Estimates from a network trained on simulations for possibly hypothetical materials:

orthorhombic In4PtRhHf2 (Amm2); ML-r2SCAN meta-GGA; spectral reflectance R(λ) at 450 nm: 49 %
tetragonal TiRhCa (I4/mmm); ML-r2SCAN meta-GGA; vt: 2.2 km/s
cubic ZnBa3S4 (P-43m); ML-r2SCAN and r2SCAN+rVV10; optical reflectivity at photon energies below Eg: 0.13
orthorhombic Ba2GeZn (Pbam); ML-r2SCAN meta-GGA; ρλ figure of merit along the worst transport axis: 296 ×10⁻¹⁶ Ω m²
orthorhombic La2NHCl2 (Ibam), substitutional phosphorus impurity at the hydrogen site; ML-r2SCAN, against HSE06's band edges; trap depth of the deepest defect level, relative to the nearest band edge: 1.6 eV
tetragonal HfSiS(001)/cubic ZnF2(111); ML-r2SCAN+rVV10 with HSE06 band edges (remark: this method failed a lab check); hole barrier height: 5.4 eV
hexagonal TaZrGeC (P-6m2); ML-r2SCAN meta-GGA; energy of formation including the spin-orbit interaction: -0.7 eV atom⁻¹
cubic PdRhSi (F-43m); ML-r2SCAN meta-GGA; universal anisotropy index A^U: 0.8
NaOH (P21); ML-r2SCAN+rVV10 shifted to the HSE06 gap; Δn at 589 nm: 0.015
MgHgSi2P4 (I-4), Ni on Mg's site; ML-r2SCAN with HSE06 band edges (remark: further charges may be stable); (−/0) thermodynamic transition level below the conduction band edge: 0.9 eV
cubic AlMgLa2 (Fm-3m); ML-r2SCAN meta-GGA; λ × ρ0: 25 ×10⁻¹⁶ Ω m²
PdCoCrO4 (P4122); ML-r2SCAN+U; hole eff. mass (c direction): 4 m_e
monoclinic Pt2Pd8Zn2V5 (C2/m); ML-r2SCAN meta-GGA; single-crystal elastic constant C12: 143 GPa
orthorhombic AuZrGe (Amm2); ML-r2SCAN meta-GGA; average sound speed v_avg: 2.5 km/s
orthorhombic Li2KBO3 (Pnma); ML-r2SCAN meta-GGA; vib. free energy (600 K): -18 meV per atom
monoclinic ReSr2Br6 (P21/c); ML-r2SCAN+U+rVV10; energy distance to the next-lowest conduction band with the same spin orientation: 0.0 eV
tetragonal Pd3PtCa2Ge4 (P-4m2); ML-r2SCAN meta-GGA; Im ε_inter at ħω = 2 eV: 10
monoclinic Al2GaAs3 (Cc), substitutional iron impurity at the gallium site; ML-r2SCAN with HSE06 band edges (remark: further charges may be stable); (0/+) thermodynamic transition level below the conduction band edge: 2.2 eV
tetragonal PtSc3Mg6 (P4mm); ML-r2SCAN meta-GGA; Im ε_inter at ħω = 0.75 eV: 63
B12H23N2As (P3); ML-r2SCAN+rVV10 shifted to the HSE06 gap; photon energy hν at the 10 per micron onset of direct absorption: 5.6 eV
Li2CdAs4O12 (R-3); ML-r2SCAN + spin-orbit coupling; spin-splitting energy ΔE (CB): 0 meV
monoclinic CuAlP3 (P21/c); ML-HSE06 hybrid DFT; estimated band gap including spin-orbit coupling: 1.3 eV
monoclinic Mg5SrS6 (C2/m); ML-r2SCAN meta-GGA; h⁺ polaron binding energy: 122 meV
triclinic Sn4Fe3ZnF16 (P-1); ML-HSE06 hybrid DFT; n_max − n_min: 0.06